Crystal & Symmetry & Method & Permittivity at 633 nm (ε2) \\
\hline
Sr7Ti9Zn8In9 & Pmm2 & ML-r2SCAN & 19.9 \\
RuPd$_{2}$Co & P2$_{1}$/m & ML-r2SCAN & 30.9 \\
Ti$_{5}$Te & P-62m & ML-r2SCAN & 27.3 \\
ScIrRhGa & F-43m & ML-r2SCAN & 18.6 \\
Ca2Ni3AlSi4 & P-4m2 & ML-r2SCAN & 10.7 \\
Ir$_{7}$Ag$_{3}$ & C2/m & ML-r2SCAN & 31.4 \\
Ga$_{8}$Ag & I4/mmm & ML-r2SCAN & 22.4 \\
RhFe$_{2}$Te & R3m & ML-r²SCAN+rVV10 & 20.2 \\
ErRu3N & No. 221 & ML-r2SCAN & 18.8 \\
PtIrSi$_{2}$ & Pmn2$_{1}$ & ML-r2SCAN & 12.3 \\
Bi$_{8}$Mn$_{4}$Mg$_{3}$ScCs$_{4}$ & Immm & ML-r2SCAN & 6.3 \\
YCs$_{2}$Te$_{3}$ & Cmcm & ML-r²SCAN+rVV10 & 0.3 \\
TaVGaMo & P63mc & ML-r2SCAN & 26.5 \\
GaPdMn$_{2}$ & Fm-3m & ML-r2SCAN & 11.8 \\
La5Cu2Ag2 & Pbam & ML-r2SCAN & 15.3 \\
Zn$_{3}$NiBa & Cmcm & ML-r2SCAN & 17.9 \\
Mo8As5H & F-43m & ML-r2SCAN & 25.2 \\
Ir$_{6}$Nb$_{4}$Ta$_{6}$N$_{9}$ & P2$_{1}$/m & ML-r2SCAN & 21.8 \\
Hf2CrNi9 & P4/mmm & ML-r2SCAN & 38.1 \\
Rh$_{5}$Mg$_{10}$Y$_{3}$Sr & P4$_{2}$/mmc & ML-r2SCAN & 14.9 \\
Pb$_{6}$Co$_{6}$Hf & C222$_{1}$ & ML-r2SCAN & 26.1 \\
La6TeAs2Se3 & C2/m & ML-r²SCAN+rVV10 & 1.6 \\
Zr$_{12}$Li$_{8}$Ba$_{3}$P$_{9}$ & P1 & ML-r2SCAN & 13.5 \\
Ga$_{9}$Cr$_{2}$Zn$_{2}$Ca$_{8}$ & Imm2 & ML-r2SCAN & 20.8 \\